crystal  space group  system  theory  remark  result
TiRhPdSn  I4̄m2  pair of Rh_Ti and Ti_Rh antisite defects, charge: 0  ML-DFT (r2SCAN)  -  swap energy ΔE_swap for two nearby atoms 1.2 eV
film of ZrCu₅ on BeTe(001)  -  -  ML-DFT (r2SCAN)  -  interface energy 0.6 J/m²
orthorhombic GeS(100)/orthorhombic PdSe₂(001) heterojunction  -  -  ML-r2SCAN+rVV10 with HSE06 band edges  -  valence band offset E_v(GeS) − E_v(PdSe₂) -0.1 eV
amorphous Si63Li29Al8 oxide  -  -  ML-r2SCAN+rVV10  a learned potential made the glass  E_form -2.9 eV atom⁻¹
Ni₁₀As₂Pd₅  R3̄  -  ML-r2SCAN+rVV10  -  compression modulus 195 GPa
SrAlGeN₃  Cc  temperature: 300  ML-DFT (r2SCAN)  -  κ_L (avg., isotopically pure, 300 K, r2SCAN-BTE) 16 W/m·K
Ag  Fm-3m  dilute Ni solute  ML-DFT (r2SCAN)  -  solution energy relative to the elemental solute 0.9 eV
Cu₄HfTe₄  I4̄2m  Hf(Te)  ML-r2SCAN+rVV10 with HSE06 band edges  further charges may be stable  (0/-) acceptor level above the valence band 1.1 eV
bcc elemental tantalum  -  dilute-limit Bi incorporation  ML-DFT (r2SCAN)  -  solution energy relative to the elemental solute 0.7 eV
Rb₂HfO₃  Pnma  -  ML-DFT (PBEsol)  -  shear elastic modulus 19 GPa
Sb₃AgSnS₇  P6₃  -  ML-hybrid DFT (HSE06)  -  formation energy per atom -0.3 eV atom⁻¹
InSi₆ (010)  Cmcm  -  ML-DFT (r2SCAN)  -  vacuum work function 4.2 eV